ML-HSEsol predicts that LiInS2 (lithium thioindate) [P2_12_12_1, no. 19] has an estimated VBM–CBM gap of 3.28 eV. ML-HSE06+SOC gives ZnSe/In0.5625Al0.4375As0.0625P0.9375 on In0.25Ga0.75P(001) (remark: this method failed a lab check) a barrier height for holes going from ZnSe to In0.5625Al0.4375As0.0625P0.9375 of -0.29 eV. ML-r2SCAN+rVV10 gives amorphous Si78Ni18Ca4 oxide (remark: a learned potential made the glass) an energy of formation of -2.85 eV/atom. ML-r2SCAN+U gives NiK2O2 [P2_1/c, no. 14] (at T = 300 K) a kL (no isotope scattering) of 1.89 W/(m·K). ML-r2SCAN+rVV10 with HSE06 band edges predicts that an Ac vacancy in AcCeTl2Se4 [P2/m, no. 10] (growth conditions giving the lowest defect formation energy) (remark: further charges may be stable) has a formation energy for EF in the middle of the band gap of 0.08 eV. ML-HSE06+SOC gives the junction between InxAl1−xAs (x = 0.0625) and Hg0.25Zn0.1875Mg0.5625S, pseudomorphic on Ge(110) (remark: this method failed a lab check) a barrier height for holes going from In0.0625Al0.9375As to Hg0.25Zn0.1875Mg0.5625S of 1.40 eV. ML-HSE06 gives Ti4SeS7 [P3m1] an estimated VBM–CBM gap of 0.16 eV. ML-r²SCAN predicts that amorphous Si88Mg12 oxynitride with 15% N (remark: a learned potential made the glass) has an ε(0) of 5.15.